Estimates, from a fitted model

# ML-estimated enthalpy of formation ΔH_f [eV/atom]; ML-estimated bulk modulus [GPa]; ML-estimated characteristic Debye temperature [K]; ML-estimated Young's modulus [GPa]
CoH2SSi5 -0.23, 59, 461, 101
Ge7Co3 -0.14, 138, 404, 184
AuI3 (auric iodide) -0.06, 13.0, 104, 18.5
MoS4Ag2 -0.35, 19.6, 175, 26.0
InMnPt2 -0.58, 159, 205, 110
DySeI -1.90, 23.6, 155, 35.0
TiPb2O5 [C2/m] -1.94, 105, 304, 116
Al3Cu -0.13, 94, 451, 120
EuITe -1.57, 26.0, 142, 32.2
ZnMn(CO3)2 -1.76, 118, 513, 122
Al3SbO7 [Cmcm] -2.87, 209, 724, 297
Zn5Ge2N6 -0.29, 170, 526, 218
BiI4Tl -0.49, 13.7, 98.1, 17.5
HO5VZn2 [Pnnm] -1.92, 79, 398, 91
B4CeN5 -1.42, 162, 725, 256
Ca4N8SiTi3 -1.55, 126, 550, 167
TiZn -0.23, 107, 382, 134
Cu3P2 (tricopper diphosphide) -0.14, 109, 325, 115
BrCl7H3K3 -1.32, 11.8, 172, 13.5
TmP (thulium monophosphide) -1.74, 99, 345, 156
Ca2O8S3 -2.15, 40.1, 358, 51
Eu2O9Se3 -1.95, 40.8, 263, 56
Y0.85Gd0.15Fe2 -0.10, 100, 326, 115
Ga4C3 0.16, 141, 522, 219
Br6ErNa3 -1.98, 16.4, 163, 21.4
Cs2Se -1.32, 13.8, 114, 15.3
CoLu -0.27, 100, 276, 124
AuCs4F12V -2.67, 17.1, 152, 19.9
NiSe3 [Pm-3n] -0.25, 65, 270, 86
IO6V2 -1.89, 49.1, 312, 70
Br2H8MgO4 -1.25, 22.9, 299, 29.6
AlH4LiO8S2 -1.68, 33.3, 472, 60